ML-r2SCAN+rVV10 predicts that CuPd(110) on top of MoO₂(010) (remark: this method failed a lab check) has a W_sep of 1.18 J/m2. ML-r2SCAN+rVV10 gives amorphous Ti57La16Fe16Sb11 oxide (remark: a learned potential made the glass) a mass density ρ_m of 4.82 g/cm^3.